Surrogate-model predictions

Crystal; System; Functional; Result
diamond cubic Si; Au_Si–Clᵢ pair; surrogate DFT-HSE06; association energy for E_F at the VBM (positive means attraction) 0.67 eV
monoclinic HfO₂; S_O–Feᵢ pair; ML-DFT-HSE06; association energy for S_O[0] + Feᵢ[0] ⇌ (S_O–Feᵢ)[0] (positive means attraction) 0.46 eV